Estimates, from a fitted model

For each compound: ML-estimated atomic volume [Å³]; ML-estimated nanoindentation hardness [GPa]; ML-estimated thermal conductivity λ [W/mK]; ML-estimated shear modulus G [GPa]
Ga2Sb2H16C4Se7N2 is 15.27 1.6 1.34 7.5
Na2Cu(CSe3)2 is 24.1 1.2 1.06 7.4
Nb3PC is 14.02 12 19.0 123
Rb2PrNb2ClS7 is 26.7 1.8 0.64 17.6
OsH5In2O3 is 11.30 2.6 1.67 22.7
MnCs4AsPbS6 is 32.2 1.1 0.465 10.1
K5CaC8N8 is 21.2 1.0 1.82 5.8
As3Si4 is 21.0 6.0 8.8 40.5
LiH2O5Cl is 10.12 1.2 1.44 14.1
monoclinic La2SeI (C2/m, no. 12) is 30.9 1.8 12.0 21.6
monoclinic SrSb2Se4 (P2_1/c, no. 14) is 28.3 0.9 0.72 15.7
orthorhombic YbTe2O5F (C222_1, no. 20) is 14.51 4.6 2.07 33.2
TmFeAs is 17.82 5.6 2.93 54
Na8Sr6Ge3W3O25 is 14.50 4.5 1.42 34.0
N5H8Br3InSb is 14.39 0.9 1.05 9.1
Sr5Sb0.15Bi2.85O is 32.4 2.1 0.90 24.3